| Compound | Symmetry | System | Theory | Mean lattice thermal conductivity with one isotope of each element at 300 K by the Boltzmann equation in r2SCAN [W/(m K)] |
|---|---|---|---|---|
| orthorhombic Ca₂AgZnCdV₃O₁₂ | #73 | temperature: 300 | ML-r2SCAN | 1.35 |